Crystal; Symmetry; System; Theory; Remark; Transition level above valence band (0/-1) [eV]
VAlO₄; I4₁/a; substitutional Cr on the vanadium site; ML-r2SCAN with HSE06 band edges; further charges may be stable; 2.84
ScBiO₄; Cmmm; substitutional Cr on the Sc site; ML-DD-RSH-CAM; further charges may be stable; 2.53
Li4Mg24Zn8Hf3O40; P1; Zn vacancy; ML-hybrid DFT (HSE06); further charges may be stable; 0.71
Zr₂CaTeO₈; Cmmm; substitutional As on the Te site; ML-hybrid DFT (HSE06); further charges may be stable; 0.90
Hg₂GeSiP₄; I-4; substitutional Sb on the Ge site; ML-r2SCAN with HSE06 band edges; further charges may be stable; 1.43
AlO₃H₃; P2₁/c; O-on-Al antisite; ML-DD-RSH-CAM; further charges may be stable; 4.80
stannite SnCdAg₂Se₄; -; substitutional Li on the Cd site; ML-r2SCAN+rVV10 with HSE06 band edges; further charges may be stable; 0.04
RuVAs; F-43m; substitutional Ge on the As site; ML-r2SCAN with HSE06 band edges; further charges may be stable; 0.00